To the reader: each result here is what a machine-learned model estimates the named functional would give, not a calculation or measurement. Some random noise has been added.

As for the Sb(0001)/β-gallia-type Al2O3(100) interface with 1.17 ML of O (remark: not checked against measurements), the impurity-modified work of separation with estimated r2SCAN comes out at about 0.1 J/m².
For the relaxed work of separation (impurity left on the energetically preferred surface) of an overlayer of Nb(110) on polar orthorhombic hafnia-type HfO2(210) with Cl at an areal density of 7.9 nm^-2 at the buried interface (remark: this method failed a lab check: a work of adhesion's change between two substrates), estimated r2SCAN+rVV10 yields 0.8 J/m².
Q: What is the estimated r2SCAN+rVV10 relaxed work of separation (cost per unit area of detaching the film, with the impurity on the more favourable face) for Zn(0001) bonded to YF3(010) (β-YF3 structure) with Si at 0.60 monolayer coverage in between (remark: this method failed a lab check: a work of adhesion's change between two substrates)? A: 0.2 J/m².
Note that the estimated r2SCAN work of separation (relaxed separated slabs minus the joined interface, per unit area, with the impurity on its preferred side) for the NiAl(110)/MgF2(110) (rutile structure) junction incorporating F impurities at 1.3e15 cm⁻² (remark: not checked against measurements) is 0.37 J/m².
The estimated r2SCAN+rVV10 functional places the work of separation for Ta(110) bonded to polar orthorhombic hafnia-type HfO2(110) with a sheet density of 5.5e14 O atoms per cm² in between (remark: this method failed a lab check: a work of adhesion's change between two substrates) at 1.5 J/m2.
We consider MgB2(10-11) (aluminium diboride structure) coated with Al(001), with 1.0e15 atoms/cm² of F at the boundary (remark: this method has passed no lab check, and failed one on pairs that react), for which the estimated r2SCAN+rVV10 interfacial work of separation (both surfaces relaxed, impurity retained by the one that binds it more strongly) is 0.8 J/m2.
Note on the W(110)/HfC(001) (rock salt structure) interface after the addition of N at an areal density of 3.5 nm^-2 (remark: not checked against measurements): relaxed interfacial work of separation with estimated r2SCAN is about 2.8 J/m2.
Estimated r2SCAN puts the work of separation (relaxed separated slabs minus the joined interface, per unit area, with the impurity on its preferred side) for a film of Ag(001) on tugarinovite-type WO2(111) with an amount of H equivalent to 0.77 ML at the interface (remark: not checked against measurements) at 0.5 J/m2.
The predicted relaxed work of adhesion for the Ni(111)/KTaO3(110) (cubic perovskite structure) interface after the addition of Cl at an areal density of 7.8 nm^-2 (remark: not checked against measurements), using estimated r2SCAN, is 0.05 J/m2.
